{"formula": "trigonal Mg3Sc15Mn6Cu14Po8 (0001) surface", "sg": "#164", "xc": "ML-RPBE", "H adsorption energy (RPBE) [eV]": -0.27}